Machine-learning estimates, not calculations

When Ba diffusing interstitially in tetragonal zirconium(IV) oxide (P42/nmc, No. 137) (+2 charge state) is calculated with surrogate r²SCAN, the migration barrier is 2.31 eV. When Na migration by the interstitial mechanism in GaP (F-43m) (zinc-blende, charge +1) is calculated with estimated r²SCAN, the migration barrier is 1.06 eV. When Ru diffusing interstitially in wurtzite gallium mononitride (P63mc, No. 186) (+4 charge state) is calculated with estimated r²SCAN, the migration barrier is 1.94 eV. We ran surrogate r²SCAN on Ga migration by the interstitial mechanism in Si3N4 (P63/m) (β-phase, charge +3) and found that its migration barrier is 0.1 eV. We ran ML-predicted r²SCAN on vacancy-mediated Ge diffusion on the B sublattice in zinc-blende boron nitride (F-43m, No. 216) (-2 charge state) and found that its migration barrier is 3.56 eV. When vacancy-mediated H diffusion on the Au sublattice in fcc gold (Fm-3m, No. 225) is calculated with ML-r²SCAN, the migration barrier is 0.31 eV. When O diffusing interstitially in zinc-blende aluminium arsenide (F-43m, No. 216) (neutral) is calculated with surrogate r²SCAN, the migration barrier is 2.06 eV. We ran ML-HSE on C diffusing interstitially in bixbyite diindium trioxide (Ia-3, No. 206) (+4 charge state) and found that its migration barrier is 1.81 eV. When P migration by the interstitial mechanism in MgO (Fm-3m) (rock-salt, charge +1) is calculated with surrogate r²SCAN, the migration barrier is 1.49 eV. We ran ML-estimated r²SCAN on vanadium migration by the interstitial mechanism in Cu2O (Pn-3m) (cuprite, charge +2) and found that its migration barrier is 0.86 eV. When Pd diffusing interstitially in rutile germanium(IV) oxide (P42/mnm, No. 136) (neutral) is calculated with surrogate r²SCAN, the migration barrier is 0.37 eV. We ran surrogate r²SCAN on Si diffusing interstitially in bulk 2H-tungsten(IV) selenide (P63/mmc, No. 194) (+2 charge state) and found that its migration barrier is 1.33 eV. We ran estimated HSE on Co diffusing interstitially in tetragonal tin(II) oxide (P4/nmm, No. 129) (+2 charge state) and found that its migration barrier is 0.62 eV. When vacancy-mediated vanadium diffusion on the Zr sublattice in rock-salt zirconium(III) nitride (Fm-3m, No. 225) is calculated with ML-r²SCAN, the migration barrier is 3.95 eV. We ran estimated r²SCAN on Bi migration by the vacancy mechanism in NiSi (Pnma) (orthorhombic, on Si's site, paired with a vacancy of Si) and found that its migration barrier is 1.91 eV. We ran ML-estimated r²SCAN on Ta diffusing interstitially in zinc-blende cadmium(II) telluride (F-43m, No. 216) (+5 charge state) and found that its migration barrier is 1.68 eV.